Machine-learning estimates, not calculations

Calculations on Ti₂AlN(0001)/LuRh₂(110) with ML-predicted r2SCAN+rVV10 yield an interfacial work of separation of 4.89 J/m².
With ML-predicted r2SCAN+rVV10, we obtain for Zn(10-10)/Cu₃Al(021) an interfacial work of separation of 2.3 J/m².
Calculations on Nb₂Se(001)/TaTe₄(100) with ML-predicted r2SCAN+rVV10 yield an interfacial work of separation of 0.68 J/m².
Calculations on NiSi₂(111)/RbTbSe₂(10-14) with ML-predicted r2SCAN+rVV10 (remark: this method failed a lab check: work of separation) yield an interfacial work of separation of 0.54 J/m².
With ML-predicted r2SCAN+rVV10, we obtain for TmTl(110)/PtSi(011) an interfacial work of separation of 2.46 J/m².
With ML-predicted r2SCAN+rVV10, we obtain for P4/mmm CoPt(100) on Fd-3m YIr2(100) an interfacial work of separation of 4.23 J/m².
Calculations on LaZn(110)/hexagonal MoS₂(0001) with ML-predicted r2SCAN+rVV10 (remark: this method failed a lab check: work of separation) yield an interfacial work of separation of 1.08 J/m².
Calculations on SmRh(110)/TiNiSn(110) with ML-predicted r2SCAN+rVV10 (remark: this method failed a lab check: work of separation) yield an interfacial work of separation of 3.03 J/m².
Calculations on hexagonal ZnS(0001)A [4H polytype]/hexagonal GaN(0001)B with ML-predicted r2SCAN+rVV10 yield an interfacial work of separation of 1.14 J/m².
With ML-predicted r2SCAN+rVV10, we obtain for NbP(001)/K₂PtCl₆(100) (remark: this method failed a lab check: work of separation) an interfacial work of separation of 1.91 J/m².
Calculations on Ca(111) bonded to N-terminated ε-TaN-type TaN(11−21) with ML-predicted r2SCAN+rVV10 (remark: this method has passed no lab check, and failed one on pairs that react) yield an interfacial work of separation of 2.64 J/m².
With ML-predicted r2SCAN+rVV10, we obtain for TiSi₂(111) (Fddd)/TmIn₃(110) an interfacial work of separation of 1.95 J/m².
With ML-predicted r2SCAN+rVV10, we obtain for Mo₂N(001)/RbSmS₂(0001) (remark: this method failed a lab check: work of separation) an interfacial work of separation of 0.32 J/m².
Calculations on TbNiSb(110)/BaF₂(110) with ML-predicted r2SCAN+rVV10 yield an interfacial work of separation of 0.97 J/m².
With ML-predicted r2SCAN+rVV10, we obtain for V₃B₂(201)/ScAl₃(100) an interfacial work of separation of 3.73 J/m².
With ML-predicted r2SCAN+rVV10, we obtain for Cmcm YGe3(001) on C2/m Al2O3(100) (remark: this method failed a lab check: work of separation) an interfacial work of separation of 0.5 J/m².
Calculations on Y₃Ge₅(001)/Pt(110) with ML-predicted r2SCAN+rVV10 yield an interfacial work of separation of 4.36 J/m².
With ML-predicted r2SCAN+rVV10, we obtain for Na(110)/ZrCl₂(0001) (remark: this method failed a lab check: work of separation) an interfacial work of separation of 0.19 J/m².
Calculations on Y₃Ge₅(010)/Ta₄N₅(100) with ML-predicted r2SCAN+rVV10 yield an interfacial work of separation of 2.06 J/m².
Calculations on ThNi₂(0001)/AlTi₄N₃(0001) with ML-predicted r2SCAN+rVV10 yield an interfacial work of separation of 5.13 J/m².
Calculations on ThIr₅(0001)/LaBr₃(10-10) with ML-predicted r2SCAN+rVV10 (remark: this method failed a lab check: work of separation) yield an interfacial work of separation of 0.8 J/m².
Calculations on TaS₃(10-1)/Pt₂Si₃(0001) with ML-predicted r2SCAN+rVV10 yield an interfacial work of separation of 0.83 J/m².
Calculations on C2/m CoGe(100) on Ibam SiS2(110) with ML-predicted r2SCAN+rVV10 (remark: this method failed a lab check: work of separation) yield an interfacial work of separation of 0.53 J/m².
Calculations on Zn(0001) on WSi-ended W5Si3(110) (W5Si3 structure) with ML-predicted r2SCAN+rVV10 (remark: this method has passed no lab check, and failed one on pairs that react) yield an interfacial work of separation of 3.1 J/m².
With ML-predicted r2SCAN+rVV10, we obtain for FeNi₃(111)/cubic BN(111)B (remark: this method failed a lab check: work of separation) an interfacial work of separation of 3.07 J/m².
With ML-predicted r2SCAN+rVV10, we obtain for Ni₃P(100)/BaAg₂(011) an interfacial work of separation of 1.95 J/m².
Calculations on TiB(001)/Tb(0001) with ML-predicted r2SCAN+rVV10 yield an interfacial work of separation of 3.93 J/m².
With ML-predicted r2SCAN+rVV10, we obtain for Pt(111) bonded to Nb₂C(01−12) (remark: this method has passed no lab check, and failed one on pairs that react) an interfacial work of separation of 4.7 J/m².
Calculations on Cu(111)/Nb₅Se₄(100) with ML-predicted r2SCAN+rVV10 yield an interfacial work of separation of 0.96 J/m².
Calculations on SrNb₄O₆(001)/Ta₂B(211) with ML-predicted r2SCAN+rVV10 yield an interfacial work of separation of 2.09 J/m².
With ML-predicted r2SCAN+rVV10, we obtain for PrPt₂(100)/ZnAs₂(100) (remark: this method failed a lab check: work of separation) an interfacial work of separation of 2.04 J/m².
Calculations on NbP(101)/HgI₂(001) with ML-predicted r2SCAN+rVV10 (remark: this method failed a lab check: work of separation) yield an interfacial work of separation of 1.19 J/m².